Surrogate-model predictions

film of ThTe(100) [Pm-3m] on GaAs(110) [F-43m] | estimated r2SCAN+rVV10 (remark: this method failed a lab check: work of separation) | work of separation 2.8 J/m²
K(110) on TiO2(001) (brookite structure) | estimated r2SCAN+rVV10 (remark: this method failed a lab check: a work of adhesion's change between two substrates) | work of separation 1 J/m²
film of Al(100) [Fm-3m] on BaTiO3(100) [Amm2] | estimated r2SCAN+rVV10 (remark: this method failed a lab check: work of separation) | work of separation 1.8 J/m²
film of NaCl(110) [Fm-3m] on ScPdSb(110) [F-43m] | estimated r2SCAN+rVV10 | work of separation 0.5 J/m²